- Sc6Hf2Zr in Cmcm, (001) surface: ML-DFT-r2SCAN work function 3.80 eV